Estimated by a model fitted to DFT

Crystal  Symmetry  System  Method  Remark  Result
CaF2  Fm-3m  Ge migration by the vacancy mechanism, fluorite-type, on Ca's site, paired with a vacancy of Ca, charge 0  surrogate r²SCAN  -  migration barrier 2.03 eV
AlN  -  Mn_{Al}-V_{Al}  surrogate HSE  shallow levels aren't counted  trap depth Ec − Et (0/1+) 4.16 eV
BN  F-43m  C on N's site next to La on B's site  ML-predicted HSE  shallow levels aren't counted  trap level Et − Ev (0/1+) 1.6 eV
cubic Sc2O3  -  Sc_{O}-Cu_{i}  ML-estimated HSE  -  pairing energy (neutral pair from neutral constituents, > 0 is attractive) 2.19 eV
monoclinic HfO2  P21/c  Ca on Hf's site next to Re on Hf's site  ML-estimated HSE  -  pairing energy (neutral pair from neutral constituents, > 0 is attractive) 4.97 eV
tetragonal SnO  -  Be_{Sn}-Cr_{i}  ML-predicted HSE  shallow levels aren't counted  trap level Et − Ev (0/1+) 0.5 eV
ZnO  -  Na_{Zn}-Re_{Zn}  ML-estimated HSE  -  pairing energy (Na_{Zn}^1- + Re_{Zn}^2+ -> (Na_{Zn}–Re_{Zn})^1+, > 0 is attractive) 1.03 eV
diamond (C)  -  H in an interstitial position adjacent to vanadium in an interstitial position  ML-estimated HSE  shallow levels aren't counted  trap level Et − Ev (1-/0) 5.25 eV
α-Al2O3  R-3c  Ca on Al's site next to Zn on Al's site  estimated HSE  shallow levels aren't counted  trap depth Ec − Et (2-/1-) 6.26 eV
beta-Ga2O3  -  Cu_{Ga}-H_{i}  surrogate HSE  -  pairing energy (neutral pair from neutral constituents, > 0 is attractive) 3.44 eV
α-quartz GeO2  P3121  Ta on Ge's site next to a vacancy of Ge  estimated HSE  shallow levels aren't counted  trap depth Ec − Et (0/1+) 3.21 eV
GaN  -  Ag_{Ga}-Cd_{Ga}  ML-HSE  -  pairing energy (Ag_{Ga}^1+ + Cd_{Ga}^0 -> (Ag_{Ga}–Cd_{Ga})^1+, > 0 is attractive) 0.31 eV
sinoite (Si2N2O)  -  Al_{Si}-Y_{Si}  ML-estimated HSE  shallow levels aren't counted  trap level Et − Ev (1-/0) 1.2 eV
InGaZnO4  P2/m  Li_{Zn}-Re_{Ga}, ordered alloy structure  ML-predicted HSE  -  pairing energy (Li_{Zn}^1- + Re_{Ga}^1+ -> (Li_{Zn}–Re_{Ga})^0, > 0 is attractive) 0.51 eV
hexagonal La2O3  P-3m1  C_{La}-F_{O}  ML-HSE  shallow levels aren't counted  trap level Et − Ev (6-/4-) 5.11 eV
bixbyite In2O3  Ia-3  N_{O}-Ta_{In}  ML-predicted HSE  -  pairing energy (neutral pair from neutral constituents, > 0 is attractive) 1.91 eV
monoclinic ZrO2  -  As_{Zr}-Hf_{Zr}  ML-HSE  shallow levels aren't counted  trap level Et − Ev (1-/1+) 3.15 eV
4H-SiC  -  B_{Si}-Mg_{Si}  estimated HSE  shallow levels aren't counted  trap level Et − Ev (0/1+) 0.13 eV
TiO2  P42/mnm  Ge diffusing interstitially, rutile, 2+ charge state  ML-estimated HSE  -  migration barrier 0.9 eV
GaP  -  Te_{P}-Fe_{i}  surrogate HSE  shallow levels aren't counted  trap level Et − Ev (1+/2+) 0.65 eV
diamond cubic Si  Fd-3m  Bi on Si's site next to interstitial Li  ML-HSE  -  pairing energy (Bi_{Si}^0 + Li_{i}^1+ -> (Bi_{Si}–Li_{i})^1+, > 0 is attractive) -0.03 eV
β-Si3N4  P63/m  Al_{Si}-O_{i}  ML-predicted HSE  -  pairing energy (Al_{Si}^0 + O_{i}^0 -> (Al_{Si}–O_{i})^0, > 0 is attractive) 0.73 eV
alpha-quartz SiO2  -  B_{Si}-Se_{O}  ML-predicted HSE  -  pairing energy (B_{Si}^0 + Se_{O}^0 -> (B_{Si}–Se_{O})^0, > 0 is attractive) 2.38 eV
tetragonal SrTiO3  -  Fe_{Ti}-La_{Ti}  estimated HSE  -  pairing energy (Fe_{Ti}^1- + La_{Ti}^1- -> (Fe_{Ti}–La_{Ti})^2-, > 0 is attractive) -0.08 eV
AlAs  -  F_{As}-Mg_{Al}  ML-estimated HSE  shallow levels aren't counted  trap level Et − Ev (0/1+) 1.26 eV
Ge  -  V_{Ge}-Na_{i}  surrogate HSE  shallow levels aren't counted  trap level Et − Ev (3-/2-) 0.46 eV
GaAs  -  Te_{As}-Na_{i}  ML-predicted HSE  -  pairing energy (EF at the VBM, > 0 is attractive) -0.34 eV
2H-MoS2  P63/mmc  Be_{Mo}-O_{S}  estimated HSE  -  pairing energy (Be_{Mo}^2- + O_{S}^0 -> (Be_{Mo}–O_{S})^2-, > 0 is attractive) 0.25 eV
ZnSe  -  C–vacancy pair moving on the Se sublattice, neutral charge state  ML-predicted HSE  -  migration barrier 1.99 eV
HfZrO4  Pc  Fe on Zr's site next to Na on Hf's site, an ordered alloy  ML-HSE  shallow levels aren't counted  trap depth Ec − Et (1+/2+) 5.09 eV
2H-WS2  P63/mmc  La on W's site next to Mg on W's site  estimated HSE  shallow levels aren't counted  trap level Et − Ev (1-/0) 0.49 eV
InP  -  K_{In}-Cr_{i}  ML-estimated HSE  shallow levels aren't counted  trap level Et − Ev (0/1+) 0.15 eV